Estimates, from a fitted model

# ML-estimated elastic stiffness constant C11 [GPa]; ML-estimated bulk modulus B [GPa]; ML-estimated Debye temperature Θ_D [K]; ML-estimated thermal conductivity [W/(m K)]; ML-estimated highest zone-center phonon frequency [cm-1]
GaH, 48, 24, 290, 10.4, 2000
barium bromide chloride (P4/nmm), 54, 32, 200, 1.06, 180
YCr3S4, 120, 78, 350, 2.17, 350
YFe11.02Mo0.98, 200, 140, 400, 10.5, 340
Fe0.94O0.3S0.7, 120, 73, 310, 3.68, 520
O1.5Pt2.5, 290, 230, 240, 29.9, 550
GdCu10Pd2, 180, 130, 290, 61, 260
Pt0.9Pd0.1, 340, 280, 240, 62, 200
TiNbPd, 230, 170, 300, 21.7, 280
VNi2S, 210, 160, 370, 6.1, 370
MnIn3, 90, 57, 210, 14.7, 180
Sr0.24Ba2.76CoSb2O9, 180, 110, 360, 2.06, 750
Ge0.8Sn0.2, 110, 70, 310, 7.9, 280
SnAl2O4 (Fd-3m), 180, 100, 450, 4.23, 830
MgV4P5, 240, 140, 540, 6.0, 440
MoCl2O9, 33, 14, 240, 1.95, 1300
PbMg0.2Nb0.8O3, 150, 100, 320, 1.22, 820
HfTaV, 170, 130, 200, 15.5, 250
EuCo3FeB, 210, 150, 320, 9.2, 490
Pr4CoSO9, 160, 110, 370, 1.71, 870
Sc0.02Ti0.98B2, 657, 250, 1200, 107, 880
SnMo, 240, 140, 340, 9.3, 250
V0.75Re2.25Si, 460, 290, 350, 12.4, 400
Ag3In2Sb3, 80, 57, 160, 19.0, 150